Estimates for ideal, clean interfaces

formula & theory & remark & result \\
\hline
PdHg(101) [P4/mmm] on Pd4Se(100) [P-421c] & ML-r²SCAN+rVV10 & - & ideal work of separation (W_sep) 2.84 J m-2 \\
ThIr5(0001) [P6/mmm] on Co2FeAl(111) [Fm-3m] & ML-r²SCAN+rVV10 & - & ideal work of separation (W_sep) 4.82 J m-2 \\
Ti3SiC2(0001) [P63/mmc] on NbN(100) [Fm-3m] & ML-r²SCAN+rVV10 & - & ideal work of separation (W_sep) 3.52 J m-2 \\
P-4m2 InGaAs2(100) [zincblende (110)] on I4/mmm CsAuCl3(112) & ML-r²SCAN+rVV10 & - & ideal work of separation (W_sep) 0.8 J m-2 \\
TiO2-terminated SrTiO3(001)–Li(110) interface & ML-r²SCAN+rVV10 & this method failed a lab check: a work of adhesion's change between two substrates & separation work 2 J m-2 \\
Nb2GaC(0001) [P63/mmc] on Cr2AlC(10-10) [P63/mmc] & ML-r²SCAN+rVV10 & - & ideal work of separation (W_sep) 3.25 J m-2 \\
ScB2(11-20) [P6/mmm] on Ag2ZnSnS4(001) [I-42m] & ML-r²SCAN+rVV10 & this method failed a lab check: work of separation & ideal work of separation (W_sep) 1.72 J m-2 \\
Pt(110) [Fm-3m] on TaNi2(001) [I4/mmm] & ML-r²SCAN+rVV10 & - & ideal work of separation (W_sep) 5.05 J m-2 \\
NbSb2(001) [C2/m] on LiPd(10-10) [P-6m2] & ML-r²SCAN+rVV10 & - & ideal work of separation (W_sep) 2.71 J m-2 \\
LaGaO3(120)–Mo(110) interface & ML-r²SCAN+rVV10 & this method failed a lab check: a work of adhesion's change between two substrates & separation work 1.92 J m-2 \\
Ga4GeO8(001) [C2/m] on Cu2CdGeTe4(110) [I-42m] & ML-r²SCAN+rVV10 & - & ideal work of separation (W_sep) 0.64 J m-2 \\
R-3m YOF(0001) on Fm-3m HgF2(100) & ML-r²SCAN+rVV10 & - & ideal work of separation (W_sep) 1.01 J m-2 \\